Approximate values from a learned model for known or invented materials (not calculations):

ML-r2SCAN meta-GGA gives the (100) surface of BaSi(AsO4)2 (C2/m) (from the bulk band edges) an electron affinity (EA) of 5.02 eV.
ML-r2SCAN+U gives Sr2ZrMoO6 (P21/c) a vibrational contribution to the free energy at 298 K of 25 meV per atom.
ML-r2SCAN meta-GGA gives CaCuAs (#187) a volume of 20.1 Å3/atom.
ML-r2SCAN meta-GGA predicts that CoAu4Zn5 (#123) has an interband contribution to ε_2 at 5 eV of 4.87.
ML-r2SCAN meta-GGA predicts that Sc24Zn3Rh8Au (Immm) has a N(E_F) including spin-orbit coupling of 0.84 per eV per atom.
ML-r2SCAN meta-GGA predicts that UO2F (#5) has a net magnetization of 0.000 μB per atom.
ML-r2SCAN+rVV10 shifted to the HSE06 gap predicts that Cs3Sc3ZrSe8 (R-3m) has a predicted offset of the absorption onset above the band gap of 0.274 eV.
ML-r2SCAN+U gives RbNiPO4 (R-3) an energy of zero-point lattice vibrations of 79 meV per atom.